Rough figures, taken from calculations and perturbed at random

{"compound": "CaF2", "space_group": "Fm-3m", "system": "single Na atom replacing Ca adjacent to a single H interstitial", "method": "approximate HSE06", "binding energy for E_F pinned at the conduction band's bottom [eV]": -0.59}
{"compound": "4H-SiC", "system": "O replacing a C atom paired with substitutional S on the C sublattice", "method": "approximate HSE06", "binding energy with pair and constituents neutral [eV]": 0.67}
{"compound": "MgO", "space_group": "Fm-3m", "system": "Li_Mg-Li_Mg complex", "method": "approximate HSE06", "defect-pair binding energy for Li_Mg(-1) + Li_Mg(0) → Li_Mg–Li_Mg(-1) [eV]": 0.18}
{"compound": "crystalline InGaZnO4, with Ga and Zn ordered in rows", "system": "Ga-on-Zn substitution with substitutional Li on the Zn site as its nearest neighbour", "method": "approximate HSE06", "energy gain upon Ga_Zn(+1) + Li_Zn(-1) → Ga_Zn–Li_Zn(0) [eV]": 0.15}
{"compound": "HfZrO4", "space_group": "Pc", "system": "C on the O site beside an Al_Zr substitution, an ordered alloy", "method": "approximate HSE06", "binding energy for Al_Zr(-1) + C_O(-2) → Al_Zr–C_O(-3) [eV]": -0.35}
{"compound": "α-quartz GeO2", "space_group": "P3121", "system": "Hf substituting for Ge next to a vacancy on the O site", "method": "approximate HSE06", "binding energy of the +2 complex [eV]": 0.86}
{"compound": "polar orthorhombic HfO2", "system": "Y replacing a Hf atom paired with a missing O atom", "method": "approximate HSE06", "binding energy (positive if they attract) (between neutral defects) [eV]": 3.84}
{"compound": "B4 ZnO", "system": "Si at a site normally held by Zn next to a vacancy left by a missing Zn atom", "method": "approximate HSE06", "binding energy with pair and constituents neutral [eV]": 5.67}
{"compound": "wurtzite AlN", "system": "complex of a germanium atom occupying an aluminum site and sulfur substituting for nitrogen", "method": "approximate HSE06", "pair binding energy (Ge_Al(-1) + S_N(0) → Ge_Al–S_N(-1)) [eV]": 1.1}
{"compound": "monoclinic ZrO2", "system": "Sc substituting for Zr beside N on the O site", "method": "approximate HSE06", "binding energy (positive if they attract) (Fermi level at the conduction band's bottom) [eV]": -0.44}
{"compound": "α-quartz SiO2", "space_group": "P3221", "system": "C_O-C_O complex", "method": "approximate HSE06", "remark": "the host may rearrange around C_O–C_O(+2)", "equilibrium binding energy at the valence band's top [eV]": 1.04}
{"compound": "zircon-type HfSiO4", "system": "1NN complex of F occupying one O site with the Si monovacancy", "method": "approximate HSE06", "remark": "the host may rearrange around F_O–v_Si(0); F_O–v_Si can rearrange into a lower defect; v_Si(0) can rearrange into a lower defect; v_Si can rearrange into a lower defect", "E_B (neutral) [eV]": 6.4}